ML estimates for materials that may not exist (not simulated directly)

Calculations on AgNbO3/LaScO3 on KNb0.5Sb0.5O3(001) with an ML model of a dielectric-dependent hybrid + spin-orbit coupling (remark: this method failed a lab check) yield a conduction band offset Ec(LaScO3) − Ec(AgNbO3) of 3.1 eV.
With an ML model of a dielectric-dependent hybrid + spin-orbit coupling, we obtain for β-(AlxGa1−x)2O3 (x = 0.75)/β-AlGaO3 on β-Ga2O3(010) (remark: this method failed a lab check) a conduction band offset Ec(β-AlGaO3) − Ec(β-Al1.5Ga0.5O3) of -0.4 eV.
Calculations on BiScO3/LaAlxSc1−xO3 (x = 0.25) on SrSnO3(001) with an ML model of a dielectric-dependent hybrid + spin-orbit coupling (remark: this method failed a lab check) yield a conduction band offset Ec(LaAl0.25Sc0.75O3) − Ec(BiScO3) of 1.9 eV.
With an ML model of a dielectric-dependent hybrid + spin-orbit coupling, we obtain for PbHf0.75Ti0.25O3/Sr0.5Ca0.5HfO3 on SrTiO3(001) (remark: this method failed a lab check) a conduction band offset Ec(Sr0.5Ca0.5HfO3) − Ec(PbHf0.75Ti0.25O3) of 2.1 eV.
With an ML model of a dielectric-dependent hybrid + spin-orbit coupling, we obtain for BaHfxTi1−xO3 (x = 0.75)/CaZrO3 on KTa0.5Nb0.5O3(001) (remark: this method failed a lab check) a conduction band offset Ec(CaZrO3) − Ec(BaHf0.75Ti0.25O3) of 1.5 eV.
With an ML model of a dielectric-dependent hybrid + spin-orbit coupling, we obtain for β-(AlxGa1−x)2O3 (x = 0.75)/β-(AlxGa1−x)2O3 (x = 0.625) on β-Ga2O3(−201) (remark: this method failed a lab check) a conduction band offset Ec(β-Al1.25Ga0.75O3) − Ec(β-Al1.5Ga0.5O3) of -0.2 eV.
With an ML model of a dielectric-dependent hybrid + spin-orbit coupling, we obtain for β-Al0.5Ga1.5O3/β-Al1.25Ga0.75O3 on β-Al1.25In0.5Ga0.25O3(−201) (remark: this method failed a lab check) a conduction band offset Ec(β-Al1.25Ga0.75O3) − Ec(β-Al0.5Ga1.5O3) of 0.7 eV.
With an ML model of a dielectric-dependent hybrid + spin-orbit coupling, we obtain for LaAlO3/NaSbO3 on SmScO3(001) (remark: this method failed a lab check) a conduction band offset Ec(NaSbO3) − Ec(LaAlO3) of -3.0 eV.
Calculations on BaxSr1−xHfO3 (x = 0.5)/NaSbO3 on SrTiO3(001) with an ML model of a dielectric-dependent hybrid + spin-orbit coupling (remark: this method failed a lab check) yield a conduction band offset Ec(NaSbO3) − Ec(Ba0.5Sr0.5HfO3) of -3.1 eV.
Calculations on LaxBi1−xLuO3 (x = 0.5)/LaScO3 on BaSn0.25Ge0.75O3(001) with an ML model of a dielectric-dependent hybrid + spin-orbit coupling (remark: this method failed a lab check) yield a conduction band offset Ec(LaScO3) − Ec(La0.5Bi0.5LuO3) of 1.3 eV.
Calculations on CaSnO3/SrSnO3 on SrTiO3(001) with an ML model of a dielectric-dependent hybrid + spin-orbit coupling (remark: this method failed a lab check) yield a conduction band offset Ec(SrSnO3) − Ec(CaSnO3) of -0.4 eV.
With an ML model of a dielectric-dependent hybrid + spin-orbit coupling, we obtain for NaSbO3/KTaO3 on LaSc0.75In0.25O3(001) (remark: this method failed a lab check) a conduction band offset Ec(KTaO3) − Ec(NaSbO3) of 1.4 eV.
Calculations on PbSnO3/PbZrxSn1−xO3 (x = 0.75) on SrSn0.5Ti0.5O3(001) with an ML model of a dielectric-dependent hybrid + spin-orbit coupling (remark: this method failed a lab check) yield a conduction band offset Ec(PbZr0.75Sn0.25O3) − Ec(PbSnO3) of 0.4 eV.
Calculations on PbZrxSn1−xO3 (x = 0.75)/K0.5Ag0.5Nb0.75Sb0.25O3 on La0.5Y0.5Al0.25Sc0.75O3(001) with an ML model of a dielectric-dependent hybrid + spin-orbit coupling (remark: this method failed a lab check) yield a conduction band offset Ec(K0.5Ag0.5Nb0.75Sb0.25O3) − Ec(PbZr0.75Sn0.25O3) of -0.9 eV.
With an ML model of a dielectric-dependent hybrid + spin-orbit coupling, we obtain for BaxPb1−xZrO3 (x = 0.5)/LaAlxSc1−xO3 (x = 0.75) on CaZrO3(001) (remark: this method failed a lab check) a conduction band offset Ec(LaAl0.75Sc0.25O3) − Ec(Ba0.5Pb0.5ZrO3) of 1.4 eV.
With an ML model of a dielectric-dependent hybrid + spin-orbit coupling, we obtain for β-(AlxGa1−x)2O3 (x = 0.625)/β-Al1.5In0.25Ga0.25O3 on β-Al0.25Ga1.75O3(−201) (remark: this method failed a lab check) a conduction band offset Ec(β-Al1.5In0.25Ga0.25O3) − Ec(β-Al1.25Ga0.75O3) of 0.0 eV.
Calculations on Ba0.5Pb0.5Hf0.25Ge0.75O3/SrZrO3 on GdScO3(001) with an ML model of a dielectric-dependent hybrid + spin-orbit coupling (remark: this method failed a lab check) yield a conduction band offset Ec(SrZrO3) − Ec(Ba0.5Pb0.5Hf0.25Ge0.75O3) of 1.7 eV.
Calculations on Ba0.5Pb0.5Hf0.75Ti0.25O3/Y0.5Bi0.5Al0.25Sc0.75O3 on LaScO3(001) with an ML model of a dielectric-dependent hybrid + spin-orbit coupling (remark: this method failed a lab check) yield a conduction band offset Ec(Y0.5Bi0.5Al0.25Sc0.75O3) − Ec(Ba0.5Pb0.5Hf0.75Ti0.25O3) of 0.7 eV.
With an ML model of a dielectric-dependent hybrid + spin-orbit coupling, we obtain for β-Al1.25In0.25Ga0.5O3/β-(AlxGa1−x)2O3 (x = 0.25) on β-Al0.5In0.25Ga1.25O3(−201) (remark: this method failed a lab check) a conduction band offset Ec(β-Al0.5Ga1.5O3) − Ec(β-Al1.25In0.25Ga0.5O3) of -0.5 eV.
With an ML model of a dielectric-dependent hybrid + spin-orbit coupling, we obtain for SrSnO3/KTaxNb1−xO3 (x = 0.25) on CaSn0.25Ti0.75O3(001) (remark: this method failed a lab check) a conduction band offset Ec(KTa0.25Nb0.75O3) − Ec(SrSnO3) of -1.2 eV.
With an ML model of a dielectric-dependent hybrid + spin-orbit coupling, we obtain for LaGaO3/PbHfO3 on LaSc0.25In0.75O3(001) (remark: this method failed a lab check) a conduction band offset Ec(PbHfO3) − Ec(LaGaO3) of -1.0 eV.
Calculations on PbSnO3/BaxSr1−xTiO3 (x = 0.5) on PrScO3(001) with an ML model of a dielectric-dependent hybrid + spin-orbit coupling (remark: this method failed a lab check) yield a conduction band offset Ec(Ba0.5Sr0.5TiO3) − Ec(PbSnO3) of -0.1 eV.
Calculations on β-Al0.75Ga1.25O3/β-Al1.5Ga0.5O3 on β-AlGaO3(−201) with an ML model of a dielectric-dependent hybrid + spin-orbit coupling (remark: this method failed a lab check) yield a conduction band offset Ec(β-Al1.5Ga0.5O3) − Ec(β-Al0.75Ga1.25O3) of 0.7 eV.
Calculations on PbTiO3/CaxPb1−xSnO3 (x = 0.5) on LaScO3(001) with an ML model of a dielectric-dependent hybrid + spin-orbit coupling (remark: this method failed a lab check) yield a conduction band offset Ec(Ca0.5Pb0.5SnO3) − Ec(PbTiO3) of 0.6 eV.
With an ML model of a dielectric-dependent hybrid + spin-orbit coupling, we obtain for KTaO3/BaxPb1−xTiO3 (x = 0.5) on LaAl0.75Lu0.25O3(001) (remark: this method failed a lab check) a conduction band offset Ec(Ba0.5Pb0.5TiO3) − Ec(KTaO3) of -0.2 eV.
With an ML model of a dielectric-dependent hybrid + spin-orbit coupling, we obtain for BaTixGe1−xO3 (x = 0.5)/SrxPb1−xHfO3 (x = 0.5) on SrZr0.75Ge0.25O3(001) (remark: this method failed a lab check) a conduction band offset Ec(Sr0.5Pb0.5HfO3) − Ec(BaTi0.5Ge0.5O3) of 0.7 eV.
Calculations on β-Al0.25In0.25Ga1.5O3/β-(AlxGa1−x)2O3 (x = 0.625) on β-Ga2Te3(−201) with an ML model of a dielectric-dependent hybrid + spin-orbit coupling (remark: this method failed a lab check) yield a conduction band offset Ec(β-Al1.25Ga0.75O3) − Ec(β-Al0.25In0.25Ga1.5O3) of 0.9 eV.
With an ML model of a dielectric-dependent hybrid + spin-orbit coupling, we obtain for LaAlO3/CaHfxTi1−xO3 (x = 0.5) on CaZr0.5Ti0.5O3(001) (remark: this method failed a lab check) a conduction band offset Ec(CaHf0.5Ti0.5O3) − Ec(LaAlO3) of -0.8 eV.
Calculations on β-(InxGa1−x)2O3 (x = 0.125)/β-AlGaO3 on β-Al0.5Ga1.5O3(001) with an ML model of a dielectric-dependent hybrid + spin-orbit coupling (remark: this method failed a lab check) yield a conduction band offset Ec(β-AlGaO3) − Ec(β-In0.25Ga1.75O3) of 1.1 eV.
With an ML model of a dielectric-dependent hybrid + spin-orbit coupling, we obtain for CaxPb1−xZrO3 (x = 0.5)/Sr0.5Ca0.5Zr0.75Ti0.25O3 on BaSnO3(001) (remark: this method failed a lab check) a conduction band offset Ec(Sr0.5Ca0.5Zr0.75Ti0.25O3) − Ec(Ca0.5Pb0.5ZrO3) of -0.9 eV.
With an ML model of a dielectric-dependent hybrid + spin-orbit coupling, we obtain for β-Al0.25In0.25Ga1.5O3/β-(AlxGa1−x)2O3 (x = 0.625) on β-Al0.5Ga1.5O3(010) (remark: this method failed a lab check) a conduction band offset Ec(β-Al1.25Ga0.75O3) − Ec(β-Al0.25In0.25Ga1.5O3) of 1.4 eV.
With an ML model of a dielectric-dependent hybrid + spin-orbit coupling, we obtain for SrZrxSn1−xO3 (x = 0.25)/PbTiO3 on SrHfO3(001) (remark: this method failed a lab check) a conduction band offset Ec(PbTiO3) − Ec(SrZr0.25Sn0.75O3) of -1.3 eV.